# Values estimated by a neural network

NaCsMnTe2 (P2/c) by ML-r2SCAN+rVV10 -> highest magnetic moment on any atom 4.3 Bohr magnetons
Ca$_4$As$_2$O (I4/mmm) by ML-r²SCAN -> m*$_{DOS}$ (electrons) 0.44 m0